Neural-network predictions for materials that may not exist (not simulated directly)

We ran ML-r2SCAN+rVV10 on amorphous Al<sub>24.8</sub>Bi<sub>15.2</sub>O<sub>60</sub> (remark: a learned potential made the glass) and found that its formation energy per atom (E<sub>form</sub>) is -2.50 eV per atom. We ran ML-r2SCAN+rVV10 on amorphous Si–Mg–O–N (29.8 at.% Si, 11 at.% Mg, 36.7 at.% O and 22.5 at.% N) (remark: a learned potential made the glass) and found that its formation energy per atom (E<sub>form</sub>) is -2.20 eV per atom. We ran ML-r2SCAN+rVV10 on amorphous SbTeSe (atomic ratio Sb:Te:Se = 48:32:20) (remark: a learned potential made the glass) and found that its formation energy per atom (E<sub>form</sub>) is -0.03 eV per atom. We ran ML-r2SCAN+rVV10 on amorphous Nb–Al–O (26.7 at.% Nb, 2.6 at.% Al and 70.7 at.% O) (remark: a learned potential made the glass) and found that its formation energy per atom (E<sub>form</sub>) is -2.86 eV per atom. When amorphous Si–Sn–B–O (19.6 at.% Si, 8.3 at.% Sn, 6.5 at.% B and 65.6 at.% O) is calculated with ML-r2SCAN+rVV10 (remark: a learned potential made the glass), the formation energy per atom (E<sub>form</sub>) is -2.53 eV per atom. When amorphous Zr–Al–Y–O (19.2 at.% Zr, 10.5 at.% Al, 6.5 at.% Y and 63.8 at.% O) is calculated with ML-r2SCAN+rVV10 (remark: a learned potential made the glass), the formation energy per atom (E<sub>form</sub>) is -3.59 eV per atom. We ran ML-r2SCAN+rVV10 on amorphous Si–La–Zr–O (22.6 at.% Si, 11.6 at.% La, 1.1 at.% Zr and 64.7 at.% O) (remark: a learned potential made the glass) and found that its formation energy per atom (E<sub>form</sub>) is -3.29 eV per atom. When amorphous Zn–Sc–Ba–O (41.5 at.% Zn, 4.9 at.% Sc, 2.4 at.% Ba and 51.2 at.% O) is calculated with ML-r2SCAN+rVV10 (remark: a learned potential made the glass), the formation energy per atom (E<sub>form</sub>) is -1.87 eV per atom. We ran ML-r2SCAN+rVV10 on amorphous Hf–Ta–Al–O (16.1 at.% Hf, 9.6 at.% Ta, 7.2 at.% Al and 67.1 at.% O) (remark: a learned potential made the glass) and found that its formation energy per atom (E<sub>form</sub>) is -3.41 eV per atom. When amorphous Sb46Ge16Te38 is calculated with ML-r2SCAN+rVV10 (remark: a learned potential made the glass), the formation energy per atom (E<sub>form</sub>) is 0.08 eV per atom. When amorphous NiTiHf (atomic ratio Ni:Ti:Hf = 51:34:15) is calculated with ML-r²SCAN (remark: a learned potential made the glass), the formation energy per atom (E<sub>form</sub>) is -0.30 eV per atom. When amorphous ZrNi (atomic ratio Zr:Ni = 63:37) is calculated with ML-r²SCAN (remark: a learned potential made the glass), the formation energy per atom (E<sub>form</sub>) is -0.22 eV per atom. When amorphous Si–Al–Y–O–N (23.4 at.% Si, 12.3 at.% Al, 5.3 at.% Y, 30 at.% O and 28.9 at.% N) is calculated with ML-r2SCAN+rVV10 (remark: a learned potential made the glass), the formation energy per atom (E<sub>form</sub>) is -2.18 eV per atom. When amorphous W39Ti20Co24Si17 is calculated with ML-r²SCAN (remark: a learned potential made the glass), the formation energy per atom (E<sub>form</sub>) is -0.05 eV per atom. We ran ML-r2SCAN+rVV10 on amorphous Al38Si38B17Na7 oxide (remark: a learned potential made the glass) and found that its formation energy per atom (E<sub>form</sub>) is -2.94 eV per atom. When amorphous SiAsSbTe (atomic ratio Si:As:Sb:Te = 13:13:14:60) is calculated with ML-r2SCAN+rVV10 (remark: a learned potential made the glass), the formation energy per atom (E<sub>form</sub>) is 0.04 eV per atom. When amorphous Sc55C32N13 at 2.160 g/cm³ is calculated with ML-r2SCAN+rVV10 (remark: a learned potential made the glass), the formation energy per atom (E<sub>form</sub>) is -0.75 eV per atom. When amorphous Zn–Lu–O (38.7 at.% Zn, 9.1 at.% Lu and 52.3 at.% O) is calculated with ML-r2SCAN+rVV10 (remark: a learned potential made the glass), the formation energy per atom (E<sub>form</sub>) is -2.01 eV per atom. We ran ML-r2SCAN+rVV10 on amorphous Zr<sub>27.7</sub>Ti<sub>4.3</sub>Hf<sub>1.3</sub>O<sub>66.7</sub> (remark: a learned potential made the glass) and found that its formation energy per atom (E<sub>form</sub>) is -3.63 eV per atom. We ran ML-r2SCAN+rVV10 on amorphous Ge34Sb8Se58 (remark: a learned potential made the glass) and found that its formation energy per atom (E<sub>form</sub>) is -0.17 eV per atom. We ran ML-r2SCAN+rVV10 on amorphous Al–Si–Sr–Ti–O–N (14.5 at.% Al, 12.8 at.% Si, 8.1 at.% Sr, 7.3 at.% Ti, 32.1 at.% O and 25.2 at.% N) (remark: a learned potential made the glass) and found that its formation energy per atom (E<sub>form</sub>) is -2.35 eV per atom. We ran ML-r2SCAN+rVV10 on amorphous Hf–Ti–W–O (17.2 at.% Hf, 10.2 at.% Ti, 4.5 at.% W and 68.2 at.% O) (remark: a learned potential made the glass) and found that its formation energy per atom (E<sub>form</sub>) is -3.33 eV per atom. When amorphous Zr–Al–O–N (31.6 at.% Zr, 3.9 at.% Al, 55.5 at.% O and 9 at.% N) is calculated with ML-r2SCAN+rVV10 (remark: a learned potential made the glass), the formation energy per atom (E<sub>form</sub>) is -3.31 eV per atom. We ran ML-r2SCAN+rVV10 on amorphous W–B–O–N (19.4 at.% W, 10 at.% B, 64.9 at.% O and 5.6 at.% N) (remark: a learned potential made the glass) and found that its formation energy per atom (E<sub>form</sub>) is -2.19 eV per atom. When amorphous GaGeTeSe (atomic ratio Ga:Ge:Te:Se = 23:23:34:20) is calculated with ML-r2SCAN+rVV10 (remark: a learned potential made the glass), the formation energy per atom (E<sub>form</sub>) is -0.22 eV per atom. When amorphous Ge<sub>3</sub>AsSe<sub>6</sub> is calculated with ML-r2SCAN+rVV10 (remark: a learned potential made the glass), the formation energy per atom (E<sub>form</sub>) is -0.15 eV per atom. We ran ML-r2SCAN+rVV10 on amorphous GeSbS (atomic ratio Ge:Sb:S = 26:10:64) (remark: a learned potential made the glass) and found that its formation energy per atom (E<sub>form</sub>) is -0.26 eV per atom. When amorphous InSbTeSe (atomic ratio In:Sb:Te:Se = 12:6:67:15) is calculated with ML-r2SCAN+rVV10 (remark: a learned potential made the glass), the formation energy per atom (E<sub>form</sub>) is -0.06 eV per atom. When amorphous GeSiTeSe (atomic ratio Ge:Si:Te:Se = 21:44:25:10) is calculated with ML-r2SCAN+rVV10 (remark: a learned potential made the glass), the formation energy per atom (E<sub>form</sub>) is 0.07 eV per atom. We ran ML-r2SCAN+rVV10 on amorphous Si–P–Hf–O (28.9 at.% Si, 2.96 at.% P, 0.99 at.% Hf and 67.16 at.% O) (remark: a learned potential made the glass) and found that its formation energy per atom (E<sub>form</sub>) is -2.92 eV per atom. When amorphous Pt38Y32Si30 oxynitride with 41% N is calculated with ML-r2SCAN+rVV10 (remark: a learned potential made the glass), the formation energy per atom (E<sub>form</sub>) is -2.22 eV per atom. We ran ML-r2SCAN+rVV10 on amorphous AgBCH (atomic ratio Ag:B:C:H = 6:8:60:26, 2.512 g/cc) (remark: a learned potential made the glass) and found that its formation energy per atom (E<sub>form</sub>) is 0.38 eV per atom.